Estimated by a model fitted to DFT

With surrogate r2SCAN+rVV10, we obtain for tin(100) on top of β-silicon nitride-structured silicon nitride (101̄0) (remark: this method failed its lab check) an interfacial work of separation of 1.04 J m-2. With surrogate r2SCAN+rVV10, we obtain for Pnma Ir2Si(100) on Fddd TiSi2(010) an interfacial work of separation of 4.34 J m-2. Calculations on lithium(110) on top of Si-terminated trimolybdenum silicide (110) with surrogate r2SCAN+rVV10 (remark: this method has passed no lab check, and failed one on pairs that react) yield an interfacial work of separation of 2.2 J m-2. Calculations on Pbcn FeAl3Si2(001) on C2/m TiO(20-1) with surrogate r2SCAN+rVV10 yield an interfacial work of separation of 2.08 J m-2.